Formula & Space group & Case & Theory & Result \\
\hline
ordered Mg$_{0.5}$Cd$_{0.5}$Te & I$\bar{4}$2d, no. 122 & at 300 K & ML-r2SCAN+rVV10 & isotopically pure lattice thermal conductivity 4.7 W m-1 K-1 \\
Ca$_2$ZnWO$_6$ & I4$_1$/amd, no. 141 & at 300 K & ML-r2SCAN & isotopically pure lattice thermal conductivity 2.58 W m-1 K-1 \\
PdSnTeO$_6$ & P$\bar{3}$1c, no. 163 & at 300 K & ML-r2SCAN & isotopically pure lattice thermal conductivity 14.2 W m-1 K-1 \\
Ga2OF4 & I4/m & at 300 K & ML-r2SCAN+U & isotopically pure lattice thermal conductivity 5.6 W m-1 K-1 \\
CsRbEu$_2$Sb$_2$ & P4mm, no. 99 & at 300 K & ML-r2SCAN+rVV10 & isotopically pure lattice thermal conductivity 1.07 W m-1 K-1 \\
Na$_5$WO$_4$N & Cmc2$_1$, no. 36 & - & ML-r2SCAN & isotope-pure κ$_{ph}$ at T = 300 K, averaged over directions (BTE, r2SCAN) 2.62 W m-1 K-1 \\
GdAu$_3$O$_6$ & Fdd2, no. 43 & temperature: 300 & ML-r2SCAN & isotope-pure κ$_{ph}$ at T = 300 K, averaged over directions (BTE, r2SCAN) 11.5 W m-1 K-1 \\
LiCdInSe$_3$ & I$\bar{4}$2d, no. 122 & temperature: 300 & ML-r2SCAN+rVV10 & isotope-pure κ$_{ph}$ at T = 300 K, averaged over directions (BTE, r2SCAN) 4.5 W m-1 K-1 \\